Estimates from a network trained on simulations for real and hypothetical materials:

| Formula | Space group | Case | Theory | Remark | Result |
|---|---|---|---|---|---|
| tetragonal NbO₂ (101)/post-perovskite CaPtO₃ (110) interface | - | - | ML-r²SCAN+rVV10 with HSE06 band edges | - | valence band offset of NbO₂ with respect to CaPtO₃ 0.3 eV |
| junction between InGaP (In fraction 0.5) and GaAs₀.₁₈₇₅P₀.₅Sb₀.₃₁₂₅ on Al₀.₅Ga₀.₅P(001) | - | - | ML-HSE06 + spin-orbit coupling | this method failed a lab check | conduction band offset of GaAs₀.₁₈₇₅P₀.₅Sb₀.₃₁₂₅ with respect to In₀.₅Ga₀.₅P 0.0 eV |
| orthorhombic AlS₄Ta | I222, #23 | (010) slab | ML-r²SCAN+rVV10 | - | ionization potential (IP) 6.5 eV |
| monoclinic F₄₈S₈Sn₃V | P2₁/c, #14 | - | ML-r²SCAN+rVV10 | - | shear modulus μ 7 GPa |
| Co (0001)/FeB-structured TiSi (001) | - | - | ML-r²SCAN+rVV10 | this method failed a lab check | ideal work of separation (W_sep) 3.7 J m⁻² |
| tetragonal Ni₅PSb | P4/mmm, #123 | - | ML-r²SCAN | - | compression modulus 185 GPa |
| SrPdPtBi2 | P21/m | (10-1) surface | ML-r²SCAN | - | workfunction 3.7 eV |
| monoclinic As₄CoFe | P2/m, #10 | - | ML-r²SCAN | - | electron-phonon resistivity at 300 K 43 μΩ-cm |
| monoclinic Al₂O₇Pb₂ | C2/c, #15 | (100) slab | ML-r²SCAN | - | surface energy per unit area 0.9 J m⁻² |
| tetragonal CuDyNiSi₂ | P4/nmm, #129 | (001) slab | ML-r²SCAN | - | H adsorption energy (r2SCAN) -0.7 eV |
| Ho4Co3Ni6S11 | Amm2 | (122) surface | ML-r²SCAN | - | workfunction 4.4 eV |
| junction between GeSn (Sn fraction 0.09375) and CdMgS (Cd fraction 0.3125) on Ge(001) | - | - | ML-HSE06 + spin-orbit coupling | this method failed a lab check | valence band offset of Ge₀.₉₀₆₂₅Sn₀.₀₉₃₇₅ with respect to Cd₀.₃₁₂₅Mg₀.₆₈₇₅S 2.5 eV |
| AuAl2O2(AsO4) | C2/c | - | ML-r²SCAN | - | conduction-band effective mass 0.8 m0 |
| monoclinic O₄WZn₂ | C2/c, #15 | (221̄) slab | ML-r²SCAN | - | surface energy per unit area 0.4 J m⁻² |
| rhombohedral CaCN₂ (011̄2)/orthorhombic CsS (101) interface, coincidence cell 2 | - | - | ML-r²SCAN+rVV10 with HSE06 band edges | - | valence band offset of CaCN₂ with respect to CsS -0.7 eV |
| I4/m Ta4N5(001) on Amm2 BaTiO3(100) | - | - | ML-r²SCAN+rVV10 | this method failed a lab check | separation work 2.6 J m⁻² |
| orthorhombic Mg₃Sr₃Zn₈ | Immm, #71 | (103) slab | ML-r²SCAN | - | surface energy per unit area 0.8 J m⁻² |
| amorphous La48Zr28Si24 oxide | - | - | ML-r²SCAN+rVV10 | a learned potential made the glass | ΔE_form -3.6 eV atom⁻¹ |
| orthorhombic BBiNi | Cmm2, #35 | - | ML-r²SCAN+rVV10 | - | predicted bandgap 0.0 eV |
| amorphous Nb38Ta37La25 oxide | - | - | ML-r²SCAN | a learned potential made the glass | static dielectric constant 21 |
| triclinic AlAsGeInK | P1̄, #2 | - | ML-r²SCAN+rVV10 | - | κL (avg., isotopically pure, 300 K, r2SCAN-BTE) 2.4 W/mK |
| double-layer Sb₂SeS₂ | - | - | ML-r²SCAN+rVV10 | this method failed a lab check | interfacial work of separation 0.29 J m⁻² |
| Cu2WO4 | P-1 | Fe on Cu's site | ML-HSE | further charges may be stable | trap level Et − Ev (+1/0) 1.5 eV |
| Ca2GaSi4Ni3Ir3 | P-4m2 | - | ML-r²SCAN | - | formation energy -0.7 eV atom⁻¹ |